Estimated by a model fitted to DFT

At the ML-estimated r2SCAN+rVV10 level, cubic Sc3InN (100)/TiO2 (100) (P4_2/mnm) (remark: this method failed a lab check: work of separation) shows an ideal work of separation of 2.26 J/m2.

At the ML-estimated r2SCAN+rVV10 level, orthorhombic Ti3B4 (001)/cubic TaN (100) shows an ideal work of separation of 5.15 J/m2.

According to ML-estimated r2SCAN+rVV10, P3121 AlPO4(0001) on I4/mmm Sr4As2O(101) has an ideal work of separation of 2 J/m2.

At the ML-estimated r2SCAN+rVV10 level, F-43m AlAs(110) on Pbcm TlF(100) shows an ideal work of separation of 0.26 J/m2.

At the ML-estimated r2SCAN+rVV10 level, P6/mmm SrAg5(10-10) on I4/mmm WSi2(101) shows an ideal work of separation of 1.95 J/m2.

At the ML-estimated r2SCAN+rVV10 level, tetragonal CoPt (100)/cubic GaAs (110) (remark: this method failed a lab check: work of separation) shows an ideal work of separation of 2.26 J/m2.

At the ML-estimated r2SCAN+rVV10 level, Sc (0001)/Nb2O5 (110) (remark: this method failed a lab check: a work of adhesion's change between two substrates) shows an ideal work of separation of 3.75 J/m2.

According to ML-estimated r2SCAN+rVV10, Pm-3m Ba3SnO(100) on Pm-3m LaAlO3(110) (remark: this method failed a lab check: work of separation) has an ideal work of separation of 1.2 J/m2.

At the ML-estimated r2SCAN+rVV10 level, Cmcm ScSi(111) on Pm-3m LaAlO3(110) (remark: this method failed a lab check: work of separation) shows an ideal work of separation of 1.53 J/m2.

At the ML-estimated r2SCAN+rVV10 level, orthorhombic TiSi (001)/monoclinic PbTi3O7 (001) (remark: this method failed a lab check: work of separation) shows an ideal work of separation of 1.92 J/m2.

At the ML-estimated r2SCAN+rVV10 level, cubic Cs2GeF6 (110)/rhombohedral RbLuSe2 (10-14) shows an ideal work of separation of 0.3 J/m2.

At the ML-estimated r2SCAN+rVV10 level, cubic Nb3Pt (110)/cubic LiTl (110) shows an ideal work of separation of 2.46 J/m2.

According to ML-estimated r2SCAN+rVV10, cubic NiMnSb (110)/cubic MgTe2 (110) (remark: this method failed a lab check: work of separation) has an ideal work of separation of 1.55 J/m2.

According to ML-estimated r2SCAN+rVV10, cubic ZrIr3 (100)/tetragonal Nb3Si2 (100) has an ideal work of separation of 5.29 J/m2.

According to ML-estimated r2SCAN+rVV10, hexagonal Zr5Ge3 (10-10)/cubic Ag (100) has an ideal work of separation of 2.6 J/m2.

At the ML-estimated r2SCAN+rVV10 level, trigonal SnSe2 (0001)/tetragonal BaTe3 (100) shows an ideal work of separation of 0.2 J/m2.

According to ML-estimated r2SCAN+rVV10, cubic PtAl (110)/cubic OsSi (110) (remark: this method failed a lab check: work of separation) has an ideal work of separation of 4.57 J/m2.

According to ML-estimated r2SCAN+rVV10, tetragonal Nb5Se4 (100)/cubic NaCl (110) (remark: this method failed a lab check: work of separation) has an ideal work of separation of 0.24 J/m2.

According to ML-estimated r2SCAN+rVV10, Cmcm Pd3Te2(010) on Cmc21 SrBi2Ta2O9(100) (remark: this method failed a lab check: work of separation) has an ideal work of separation of 0.91 J/m2.

At the ML-estimated r2SCAN+rVV10 level, hexagonal Ni3N (0001)/hexagonal Ta5N6 (0001) shows an ideal work of separation of 3.42 J/m2.

At the ML-estimated r2SCAN+rVV10 level, P63/mmc Zr2InN(0001) on Fm-3m Al(111) shows an ideal work of separation of 3.47 J/m2.

According to ML-estimated r2SCAN+rVV10, P-6m2 MoP(10-11) on Pnnm PtGe2(010) has an ideal work of separation of 2.58 J/m2.

According to ML-estimated r2SCAN+rVV10, Fm-3m NbC(100) on P6/mmm LaGa2(10-11) has an ideal work of separation of 1.54 J/m2.

At the ML-estimated r2SCAN+rVV10 level, cubic LuMg (100)/tetragonal Hf2Ge (101) shows an ideal work of separation of 2.74 J/m2.